# Machine-learning estimates for materials that may not exist (not first-principles results)

We ran ML-r2SCAN with HSE06 band edges on N on S's site in AuBeCdSiS4 [I-4] (remark: further charges may be stable) and found that its (0/1-) charge transition level above the VBM is 0.47 eV. When a-S31Se29Ga18Si11Te11 is calculated with an ML model of a learned potential, the mass density (ρ) is 3.60 g/cm^3. When MnZn3AsRu3O10 [P2/c] is calculated with ML-r²SCAN, the bulk modulus B0 is 191 GPa. We ran ML-r2SCAN+rVV10 on CuAu3Te2 [R-3m] (remark: without LO-TO splitting) and found that its highest-frequency Γ mode without LO–TO splitting is 223 1/cm. We ran ML-r2SCAN+rVV10 with HSE06 band edges on the PdCu3(111)/GaSb(110) contact (remark: this method failed a lab check) and found that its n-type SBH is 0.41 eV. We ran ML-r2SCAN with HSE06's shift on amorphous S79Ge21 oxide (remark: a learned potential made the glass; this method failed a lab check) and found that its estimated optical band gap Eg from the Tauc plot is 5.39 eV. We ran ML-PBEsol on Ca3CdCo12Ir2Pt2 [P-6m2] and found that its ΔHf is -0.05 eV/atom. We ran ML-r²SCAN on Pt3CuAg2 [R-3m] and found that its bulk modulus B0 is 189 GPa.